{"formula": "tetragonal ordered CuGe0.5Sn0.5S2", "sg": "I-42m", "case": "Ge vacancy (V_Ge), under the most favorable growth conditions for the defect", "xc": "ML-r²SCAN with HSE06 band edges", "remark": "further charges may be stable", "formation energy for EF in the middle of the band gap [eV]": 0.87}
{"formula": "Ge2NbO6", "sg": "C2/m", "case": "Nb and Ge on each other's sites, charge: 0", "xc": "ML-DFT-r2SCAN", "close anti-site pair energy [eV]": 0.57}
{"formula": "Sr2PtSc", "sg": "P21/m", "xc": "ML-DFT-r2SCAN", "Drude plasma energy ħΩ_p [eV]": 2.33}
{"formula": "monoclinic InGaAg2GeS5", "sg": "P2_1", "case": "S vacancy (V_S)", "xc": "ML-DD-RSH-CAM", "remark": "further charges may be stable", "(1−/0) defect level above the top of the valence band [eV]": 1.81}
{"formula": "Ba2V3O9", "sg": "P3m1", "xc": "ML-r²SCAN+U", "effective mass (holes) [m₀]": 11.0}
{"formula": "orthorhombic MgSb2", "sg": "Pnma", "case": "temperature: 300", "xc": "ML-DFT-r2SCAN", "average LTC at 300 K excluding isotope scattering, from r2SCAN Boltzmann transport calculations [W/(m K)]": 2.16}
{"formula": "cubic ScCo3P", "sg": "Pm-3m", "xc": "ML-PBEsol with spin–orbit coupling", "ρ(300 K) [μΩ-cm]": 34.2}
{"formula": "monoclinic ordered Sc0.25Al0.75N", "sg": "Cm", "case": "H at an interstitial site (H_i)", "xc": "an ML model of the study of a defect (r²SCAN, against HSE06's band edges)", "remark": "further charges may be stable", "ΔHf of the defect at EF = E_VBM + Eg/2 in its most favorable growth limit [eV]": 1.40}